monolayer MoTe2 on PtTe was studied in ML-r2SCAN+rVV10 with HSE06 band edges (remark: this method failed a lab check), where its Schottky barrier to the conduction band equals 1.0 eV.
a (101̄)-oriented Sc₆AsP₅ surface (space group C2/m) was studied in an ML model of the study of adsorption in HSE06 (starting from r2SCAN's structures), where its OH adsorption energy (HSE06) equals 0.0 eV.
Within ML-DFT-r2SCAN, KCsPtF6 (space group P-31c) is found to have a CBM effective mass of 18 m_e.
Within ML-DFT-r2SCAN, BiZnO₃ (space group P1̄) is found to have a predicted energy band gap of 1.2 eV.
Within ML-DFT-r2SCAN, BaBe₂Si₂O₇ (space group P3) is found to have an average lattice thermal conductivity κ_L at room temperature without isotope scattering (Boltzmann transport equation, r2SCAN) of 7 W/(m·K).
Within ML-DFT-r2SCAN, a-Mn-Mg (43 at.% Mg, balance Mn) (remark: a learned potential made the glass) is found to have an energy of formation ΔE_f of 0.2 eV per atom.
YScBi2O6 (space group R3m) was studied in ML-r2SCANh, where its ΔH_f equals -2.5 eV per atom.
Within ML-DFT-r2SCAN, a (221)-oriented cubic perovskite RbCaF₃ surface is found to have a surface energy per unit area of 0.6 J m⁻².
Sr₂Co₄NiTe₂O₁₄ (space group I4/m) was studied in ML-r2SCAN+U+rVV10, where its elastic shear modulus equals 54 GPa.
Within ML-DFT-r2SCAN, Cr3ZnC (space group Pm-3m) is found to have an elastic shear modulus of 106 GPa.
Within an ML model of a dielectric-dependent hybrid+SOC, the β-Al₁.₂₅In₀.₂₅Ga₀.₅O₃/β-(Al₀.₂₅Ga₀.₇₅)₂O₃ interface, pseudomorphic on β-AlIn₀.₅Ga₀.₅O₃(001) (remark: this method failed a lab check) is found to have a hole barrier from β-Al₁.₂₅In₀.₂₅Ga₀.₅O₃ into β-Al₀.₅Ga₁.₅O₃ of -0.3 eV.
Within ML-r2SCAN+U, Ga₄CoNiIr₂O₁₆ (space group Pmmm) is found to have a plasma energy ħω_p of 1.1 eV.
The (101) surface of ScRhBi2 (space group P4/nmm) was studied in ML-DFT-r2SCAN, where its ΔE_ads(HCOO) at the r²SCAN level equals -2.8 eV.
Mg(OH)₂ (space group Pc) was studied in ML-r2SCAN and r2SCAN+rVV10, where its high-frequency dielectric constant ε_∞ equals 2.5.
the NaCl(100)/Cu₂CdGeS₄(010) interface, fit 2 was studied in ML-r2SCAN+rVV10 with HSE06 band edges, where its hole barrier from NaCl into Cu₂CdGeS₄ equals -2.2 eV.
amorphous In58Al24Hf12Zr6 oxide was studied in ML-r2SCAN+rVV10 (remark: a learned potential made the glass), where its energy of formation ΔE_f equals -2.5 eV per atom.